# Learned estimates of DFT results (not simulated directly)

| Compound | Space group | Method | Stiffness coefficient c44 [GPa] |
|---|---|---|---|
| GaPtCu | P6_3/mmc, no. 194 | ML-DFT-r2SCAN | 27.0 |
| IrRu2Sc3 | P4/mmm, no. 123 | ML-DFT-r2SCAN | 57.5 |
| GaRhCoSr | F-43m, no. 216 | ML-DFT-r2SCAN | 28.2 |
| B15H15Cl5Cu5Sb3S3 | Cm, no. 8 | ML-r2SCAN+rVV10 | 12.7 |
| Ag3InY4 | R-3m, no. 166 | ML-DFT-r2SCAN | 23.9 |
| NbHg5 | Cmmm | ML-DFT-r2SCAN | 19.8 |
| Mg6Al2Ag11Sn4Pd2 | P4mm | ML-DFT-r2SCAN | 41.3 |
| Tb2Cs3Cl9 | R-3c, no. 167 | ML-r2SCAN+rVV10 | 8.8 |